compound  space group  case  theory  remark  ionization potential [eV]
SbS  Pbcn  (1 2 0) slab  ML-r²SCAN+rVV10  -  5.2
HgCdAl$_{4}$Te$_{8}$  P1  (0 0 1) slab  ML-r²SCAN+rVV10  -  5.6
Ca$_{7}$MgTi$_{16}$O$_{40}$  Fmm2  (1 1 1) slab  ML-r2SCAN  -  6.5
NdYOS$_{2}$  P4/nmm  (0 0 1) slab  ML-r²SCAN+rVV10  4f levels left out  5.9
Mg$_{2}$SmTaO$_{6}$  C2/m  (1 1 1) slab  ML-r2SCAN  4f levels left out  6.5
Tl3NbSe3S  R3m  (11-20) surface  ML-r²SCAN+rVV10  -  5.3
K$_{9}$Rb$_{6}$Tl$_{5}$I$_{20}$  Pbam  (1 0 0) slab  ML-r2SCAN  -  5.5
Zn3PbPN5  P21  (10-1) surface  ML-r²SCAN+rVV10  -  4.9
In$_{7}$AlP$_{8}$  F-43m  (2 1 0) slab  ML-r2SCAN  -  5.3
SrAg$_{2}$GeS$_{4}$  I222  (0 1 1) slab  ML-r2SCAN  -  4.2
Hf2GeO6  Pbcn  (130) surface  ML-r²SCAN+rVV10  -  7.1
Cs2VTe3  C2/m  (10-1) surface  ML-r²SCAN+rVV10  -  3.9